Surrogate-model predictions

monoclinic HfO2, substitutional P on the Hf site adjacent to a single P atom replacing O by surrogate HSE06 => binding energy (positive if they attract) (P_Hf(+1) + P_O(+3) → P_Hf–P_O(+4)) 2.11 eV
monoclinic ZrO2 in P21/c, In at a site normally held by Zr directly beside Ta occupying one Zr site by ML-predicted HSE06 => binding energy (positive if they attract) (In_Zr(-1) + Ta_Zr(+1) → In_Zr–Ta_Zr(0)) 0.28 eV
β-Ga2O3, Cu_Ga-Fe_i complex by ML-estimated HSE06 => binding energy (attraction positive) for Cu_Ga(-1) + Fe_i(+1) → Cu_Ga–Fe_i(0) 1.72 eV
4H-SiC in P63mc, C_Si-K_i complex by ML-predicted HSE06 => binding energy evaluated at the valence band's top 0.42 eV
hexagonal La2O3, Ta_La-Na_i pair by ML-predicted HSE06 => charge-neutral pair binding energy 0.59 eV
α-quartz SiO2, N interstitial as a nearest neighbour of a single Br atom replacing O by ML-predicted HSE06 (remark: shallow levels aren't counted) => ε(+1/0) − E_V 1.92 eV
silicon, Al on the Si sublattice directly beside Au at a site normally held by Si by ML-HSE06 (remark: shallow levels aren't counted) => thermodynamic charge transition level (+1/0) from the valence band 0.13 eV
zinc-blende CdTe, Sb on interstitial sites carrying total charge +3 by estimated r2SCAN => diffusion barrier 1 eV
zinc-blende ZnS, +2 state of interstitially diffusing Cu by estimated HSE06 => migration energy 0.53 eV
zinc-blende GaSb in F-43m, C_Ga-Re_Ga pair by ML-predicted HSE06 => fixed-charge binding energy (q = +2) -0.01 eV
zincite (ZnO), Cl substituting for O beside Ba at a Zn site by ML-HSE06 => binding energy of the +1 complex 0.03 eV
LaAlO3, Hf(i) in charge state +4, rhombohedral by estimated HSE06 => long-range migration barrier 3.25 eV
2H-WS2, substitutional Nb on the W site as a nearest neighbour of an interstitial O atom by ML-predicted HSE06 => binding energy (attraction positive) for Nb_W(-1) + O_i(0) → Nb_W–O_i(-1) 0.21 eV
anatase TiO2, Zr-on-Ti substitution with Cu on the Ti sublattice as its nearest neighbour by ML-predicted HSE06 => energy released by the reaction Cu_Ti(-2) + Zr_Ti(0) → Cu_Ti–Zr_Ti(-2) 0.05 eV
zinc-blende ZnSe in F-43m, F in place of one Se atom paired with Hf replacing a Zn atom by ML-estimated HSE06 => binding energy, neutral complex from neutral partners 1.31 eV
α-Al2O3 in R-3c, Se substituting for O with one Fe atom in place of a host Al atom as its nearest neighbour by ML-HSE06 => complex binding energy for total charge +1 0.97 eV